Surrogate-model predictions

Crystal & Space group & Case & Method & Remark & Result \\
\hline
rhombohedral lithium metatantalate & #161 & interstitial indium diffusion, q = +3 & ML-predicted r2SCAN & - & migration barrier 2.35 eV \\
ordered zinc-blende Si0.5Ge0.5 & #216 & interstitial tin diffusion, q = -1 & ML-predicted HSE06 & - & migration barrier 0.99 eV \\
2H-tungsten(IV) selenide & - & magnesium–phosphorus complex (Mg_W–P_Se) & ML-predicted HSE06 & - & binding energy (positive if they attract) (Mg_W(0) + P_Se(0) → Mg_W–P_Se(0)) 0.76 eV \\
zinc-blende ZnS & #216 & beryllium–vacancy pair moving on the zinc sublattice, q = -2 & ML-HSE06 & - & migration barrier 1.61 eV \\
zinc-blende gallium monoarsenide & - & fluorine–hafnium complex (F_As–Hf_Ga) & ML-estimated HSE06 & shallow levels aren't counted & transition level above valence band (+1/-1) 0.91 eV \\
wurtzite aluminium nitride & #186 & manganese–carbon complex (Mn_Al–C_i) & ML-predicted HSE06 & shallow levels aren't counted & transition level above valence band (0/-1) 3.13 eV \\
beta-gallium sesquioxide & - & hafnium–lanthanum complex (Hf_Ga–La_Ga) & ML-predicted HSE06 & shallow levels aren't counted & transition level above valence band (+2/+1) 0.32 eV \\
α-aluminum(III) oxide & - & scandium–vacancy complex (Sc_Al–V_Al) & ML-HSE06 & - & binding energy (positive if they attract) (Sc_Al(0) + v_Al(-1) → Sc_Al–v_Al(-1)) 0.68 eV \\
zircon-type hafnium(IV) silicate & - & scandium–nitrogen complex (Sc_Hf–N_i) & ML-estimated HSE06 & - & binding energy (positive if they attract) (Sc_Hf(-1) + N_i(-1) → Sc_Hf–N_i(-2)) -0.22 eV \\
m-hafnium(IV) oxide & - & titanium–hydrogen complex (Ti_Hf–H_i) & estimated HSE06 & shallow levels aren't counted & transition level above valence band (+1/0) 3.36 eV \\
HfZrO4 & Pc & B on Hf's site next to Fe on Hf's site, an ordered alloy & estimated HSE06 & - & binding energy (positive if they attract) (B_Hf(-3) + Fe_Hf(-2) → B_Hf–Fe_Hf(-5)) -0.3 eV \\
4H-carborundum & - & aluminum–tellurium complex (Al_C–Te_C) & ML-HSE06 & - & binding energy (positive if they attract) (between neutral defects) 1.67 eV \\